Formula; Functional; Remark; ρ [g/cm3]
a-S-Ge-Te (27 at.% Ge and 27 at.% Te, balance S); ML-r²SCAN+rVV10; a learned potential made the glass; 3.73
amorphous germanium barium titanium niobium oxide (Ge0.47Ba0.24Ti0.23Nb0.06O1.79); ML-r²SCAN+rVV10; a learned potential made the glass; 4.47
a-SiZrON (24.2 at.% Si, 11.4 at.% Zr, 50.9 at.% O and 13.5 at.% N); ML-r²SCAN+rVV10; a learned potential made the glass; 3.42
amorphous Y73Mg27 oxide; ML-r²SCAN+rVV10; a learned potential made the glass; 4.70